A fitted model's guesses (not simulated directly)

| Compound | Symmetry | Functional | Predicted band gap [eV] |
|---|---|---|---|
| orthorhombic Li5BiMgSn5O16 | C222_1 | ML-HSE06 | 3.21 |